Estimates, from a fitted model

# ML-estimated bandgap [electron volts]; ML-estimated melting point [K]; ML-estimated Debye temperature [K]
MnBi$_{3}$PI$_{6}$O$_{23}$: 2.8 914 240
Te$_{0.2}$Se$_{0.8}$Br$_{4}$: 2.3 419 118
KNdCu2Ge2Se7: 1.7 1029 206
CsLa(SeO3)2: 5.0 1129 231
Tb$_{0.26}$B$_{3.74}$S$_{6}$: 2.7 978 312
Cs$_{3}$NaSn$_{3}$S$_{8}$: 2.8 935 166
NaBiS$_{1.95}$Se$_{0.05}$: 0.9 1082 238
Pb3Bi2(SCl4)2: 2.4 750 157